Q: What does ML-r2SCAN give for BaLaCu2 (C2/m)?
A: The energy of the lowest-lying plasmon is 9.2 eV.

Task: estimate the ML-r2SCAN result for Sc2Ti7Ag7Ru4 (Immm).
Answer: energy of the lowest-lying plasmon 11.2 eV

Task: estimate the ML-r2SCAN result for Sr3GaAg (Cmcm).
Answer: energy of the lowest-lying plasmon 9.2 eV

Task: estimate the ML-r²SCAN+rVV10 result for Sr2Au4BiSb3 (P-4m2).
Answer: energy of the lowest-lying plasmon 11.7 eV

Q: What does ML-r2SCAN give for Sr2Ru2Ga3 (C2/m)?
A: The energy of the lowest-lying plasmon is 13.0 eV.

Q: What does ML-r2SCAN give for Ca12Cu9MoIrPd3 (P-62m)?
A: The energy of the lowest-lying plasmon is 9.4 eV.

Task: estimate the ML-r2SCAN result for Ca4Mg3Zr2Au7 (I222).
Answer: energy of the lowest-lying plasmon 10.5 eV

Task: estimate the ML-r2SCAN result for CaRh2Ge2 (I4/mmm).
Answer: energy of the lowest-lying plasmon 14.6 eV